Machine-learning estimates, not calculations

F on C's site next to O on C's site in 4H-SiC (space group P63mc) was studied in ML-HSE06 (remark: shallow levels aren't counted), where its transition level above valence band (+2/+1) equals 1.56 eV. Zn on Si's site next to interstitial Be in zinc-blende SiGe (space group F-43m) (an ordered alloy) was studied in estimated HSE06, where its binding energy (positive if they attract) (Zn_Si(-2) + Be_i(+2) → Zn_Si–Be_i(0)) equals 1.82 eV. Within ML-estimated HSE06, the Be interstitial complexed with the O vacancy (Be_i–V_O) in sapphire (alumina) is found to have a binding energy (positive if they attract) (v_O(0) + Be_i(0) → v_O–Be_i(0)) of 1.52 eV. A Te dopant on an O site complexed with a Be dopant on a Ti site (Te_O–Be_Ti) in rutile titanium dioxide (space group P42/mnm, no. 136) was studied in estimated HSE06 (remark: shallow levels aren't counted), where its transition level above valence band (+6/+4) equals 0.83 eV.